A fitted model's guesses (not calculations)

Calculations on the interface of In0.4375Ga0.5625As0.375Sb0.625 with In0.6875Al0.3125P, (001) orientation, at the in-plane lattice constant of InP with ML-HSE06 with spin–orbit coupling (remark: this method failed a lab check) yield a ΔEv (In0.4375Ga0.5625As0.375Sb0.625 relative to In0.6875Al0.3125P) of 1.17 eV.

Calculations on the interface of GaSb with Al0.875Ga0.125Sb, (001) orientation, at the in-plane lattice constant of CdTe with ML-HSE06 with spin–orbit coupling (remark: this method failed a lab check) yield a ΔEv (GaSb relative to Al0.875Ga0.125Sb) of 0.42 eV.

Calculations on In0.6875Ga0.3125As0.5625Sb0.4375/Al0.625Ga0.375Sb on GaSb(001) with ML-HSE06 with spin–orbit coupling (remark: this method failed a lab check) yield a ΔEv (In0.6875Ga0.3125As0.5625Sb0.4375 relative to Al0.625Ga0.375Sb) of 0.02 eV.

Calculations on the interface of GaSb with Cd0.5Mg0.5S0.5Se0.5, (110) orientation, at the in-plane lattice constant of ZnTe with ML-HSE06 with spin–orbit coupling (remark: this method failed a lab check) yield a ΔEv (GaSb relative to Cd0.5Mg0.5S0.5Se0.5) of 2.09 eV.

Calculations on the interface of In0.125Ga0.875Sb with InP, (001) orientation, at the in-plane lattice constant of InP with ML-HSE06 with spin–orbit coupling (remark: this method failed a lab check) yield a ΔEv (In0.125Ga0.875Sb relative to InP) of 1.33 eV.

With ML-HSE06 with spin–orbit coupling, we obtain for the interface of In0.375Al0.1875Ga0.4375As with In0.8125Al0.1875As0.75P0.25, (001) orientation, at the in-plane lattice constant of In0.6875Ga0.3125As (remark: this method failed a lab check) a ΔEv (In0.375Al0.1875Ga0.4375As relative to In0.8125Al0.1875As0.75P0.25) of 0.18 eV.

Calculations on the interface of In0.25Ga0.75As0.5625P0.4375 with Al0.0625Ga0.9375As0.5P0.5, (001) orientation, at the in-plane lattice constant of InAs0.125P0.875 with ML-HSE06 with spin–orbit coupling (remark: this method failed a lab check) yield a ΔEv (In0.25Ga0.75As0.5625P0.4375 relative to Al0.0625Ga0.9375As0.5P0.5) of -0.04 eV.

With ML-HSE06 with spin–orbit coupling, we obtain for the interface of Al0.125Ga0.875As0.375Sb0.625 with In0.875Ga0.125As, (001) orientation, at the in-plane lattice constant of In0.375Al0.625As (remark: this method failed a lab check) a ΔEv (Al0.125Ga0.875As0.375Sb0.625 relative to In0.875Ga0.125As) of 0.38 eV.